Neural-network predictions for materials that may not exist (not first-principles results)

| crystal | space group | functional | ρ(300 K) [μΩ·cm] |
|---|---|---|---|
| Ti$_{2}$La | Fd-3m | ML-r²SCAN | 132 |
| Pt$_{7}$Rh$_{2}$La$_{3}$ | R-3m | ML-r²SCAN | 65 |
| ZnZr$_{2}$N | P6$_{3}$/mmc | ML-r²SCAN | 57 |
| Ru$_{4}$YP$_{12}$ | Im-3 | ML-r²SCAN | 194 |
| SrIrPtGa2 | P4/nmm | ML-r²SCAN | 33.7 |
| ZrTe$_{2}$Se | P2$_{1}$/m | ML-r²SCAN | 76 |
| Ni$_{4}$CuIn$_{3}$Sr$_{2}$Ge$_{4}$ | R3 | ML-GGA-PBEsol | 29.0 |
| CrMn2SnN | P4/mmm | ML-r²SCAN | 40.9 |
| In$_{5}$Se$_{4}$ | I4/m | ML-GGA-PBEsol | 67 |
| In$_{7}$Ba$_{2}$Ge | P-4m2 | ML-GGA-PBEsol | 31.9 |
| Cd3Sb16Pb3 | F-43m | ML-r²SCAN | 115 |
| Ga$_{2}$Zr$_{2}$Y | P4/mbm | ML-GGA-PBEsol | 75 |